Crystal	Symmetry	Functional	Interband imaginary permittivity ε″ at 1.25 eV
monoclinic AgMg3Ba	P21/m	ML-r²SCAN	29.1
tetragonal LaZn2CuSi3Ir5	P4/mmm	ML-r²SCAN	24.6
monoclinic RhSr2	C2/m	ML-r²SCAN	17.4
tetragonal AuNi4La5	P4/mmm	ML-r²SCAN	16.4
tetragonal Zn4MgSn5	P4/mmm	ML-r²SCAN	30.3
cubic SnMgLa2	Fm-3m	ML-r²SCAN	26.9
orthorhombic In2IrPd5	Pbam	ML-r²SCAN	34.0
ScCo7Ga16	P63cm	ML-r²SCAN	29.2
rhombohedral Mg9GdBa2	R-3m	ML-r²SCAN	25.0
orthorhombic Ru2Sr2Ge	Cmmm	ML-r²SCAN	15.9
orthorhombic Fe2USiC	Cmcm	ML-r²SCAN	31.3
hexagonal Zn3Pd2Mg3	P-62m	ML-r²SCAN	25.9
orthorhombic Ir2Nb3Zr2N5	Immm	ML-r²SCAN	25.6
SrNbRuSb2	I-4m2	ML-r²SCAN	15.5
tetragonal Sr3Mg2Si9HgPd12	P4/mmm	ML-r²SCAN	20.3
Mn7CoNi16Au8O8	P2/m	ML-r²SCAN	20.9
tetragonal Al2Cu2RhPdHf2	P-4m2	ML-r²SCAN	31.0
tetragonal Rh2NAl	P4/mmm	ML-r²SCAN	21.5
rhombohedral La2PTe	R-3m	ML-r2SCAN+rVV10	1.81
Sr2Zn2Si	C2/m	ML-r²SCAN	17.2
hexagonal GaCoBa	P-62m	ML-r²SCAN	23.6
tetragonal RhSrSb	I41md	ML-r²SCAN	20.2
tetragonal Au4RhCa5	P4/mmm	ML-r²SCAN	13.6
triclinic Pt4RuGa6Sc6Hf	P-1	ML-r²SCAN	25.5
hexagonal Pd2Mg5	P63/mmc	ML-r²SCAN	23.7
orthorhombic Ru5Ga15Al6Sc9	Pnma	ML-r²SCAN	28.3
tetragonal In2PdIr	P4/mmm	ML-r²SCAN	12.2
orthorhombic GaPt2Mg	Cmcm	ML-r²SCAN	19.0
orthorhombic Al3Mo	Pnma	ML-r²SCAN	15.9
tetragonal ZnPd7Ba2P3	I-4m2	ML-r²SCAN	22.4
Y3Hf4Ga4	I-43m	ML-r²SCAN	28.4
orthorhombic Ti3Sc	Pmm2	ML-r²SCAN	33.5